Learned estimates of DFT results for possibly hypothetical materials (not simulated directly)

Compound  Space group  Method  Formation energy [eV/atom]
Ru2TiY  I4/mmm  ML-DFT-r2SCAN  -0.48